Estimated by a model fitted to DFT

| Crystal | Method | Remark | Work of separation W_sep [J m⁻²] |
|---|---|---|---|
| Pm-3m PrMg(100) on P-3m1 CaMg2Bi2(0001) | ML-predicted r2SCAN+rVV10 | this method failed a lab check: work of separation | 1.32 |
| Pbcn W2C(101) on P-3m1 HfS2(0001) | ML-predicted r2SCAN+rVV10 | this method failed a lab check: work of separation | 1.73 |
| trigonal PtSe2(0001) on a hexagonal Sc5Si3(10-10) substrate | ML-predicted r2SCAN+rVV10 | - | 1.97 |
| TiSi2(001) (Fddd) on an orthorhombic FeSe2(001) substrate | ML-predicted r2SCAN+rVV10 | this method failed a lab check: work of separation | 2.22 |
| cubic Rb2Se(110) on a tetragonal CuAlSe2(110) substrate | ML-predicted r2SCAN+rVV10 | - | 0.84 |
| tetragonal ZrO2(001) on a kesterite Cu2ZnSnS4(100) substrate | ML-predicted r2SCAN+rVV10 | - | 0.53 |
| hexagonal Re(0001) on a trigonal CaMg2Sb2(10-11) substrate | ML-predicted r2SCAN+rVV10 | this method failed a lab check: work of separation | 1.79 |
| Be(0001) on Mo-ended Mo2B(001) (CuAl2 structure) | ML-predicted r2SCAN+rVV10 | this method has passed no lab check, and failed one on pairs that react | 4.58 |
| D0a TaNi3(100) on an α-Cr2O3(0001) substrate | ML-predicted r2SCAN+rVV10 | this method failed a lab check: work of separation | 2.73 |
| tetragonal ZrSiSe(001) on a trigonal HfS2(0001) substrate | ML-predicted r2SCAN+rVV10 | this method failed a lab check: work of separation | 0.26 |
| hexagonal NbN(10-11) on a hexagonal Ru(10-11) substrate | ML-predicted r2SCAN+rVV10 | - | 4.6 |
| F-43m GaAs(110) on I4/mmm Tb2O2Te(103) | ML-predicted r2SCAN+rVV10 | - | 0.61 |
| NiAl(110)/monoclinic tungsten trioxide-structured WO3(001) | ML-predicted r2SCAN+rVV10 | this method failed a lab check: a work of adhesion's change between two substrates | 1.16 |
| cubic ZnGa2O4(111) on a cubic CsBr(110) substrate | ML-predicted r2SCAN+rVV10 | - | 1.03 |
| bcc Nb(110) on a tetragonal CuGaS2(101) substrate | ML-predicted r2SCAN+rVV10 | this method failed a lab check: work of separation | 2.68 |
| cubic Mg2Sn(110) on a tetragonal BaAu2O4(112) substrate | ML-predicted r2SCAN+rVV10 | - | 3.69 |